SrSi2O5 (Cmce, No. 64), neutral Si-site vacancy, Si-rich limit
functional: ML-r²SCAN
formation energy: 12.0 eV